| crystal | space group | case | functional | vacuum work function [eV] |
|---|---|---|---|---|
| V6GeP | Pm-3, #200 | (210)-oriented surface | ML-r²SCAN | 4.23 |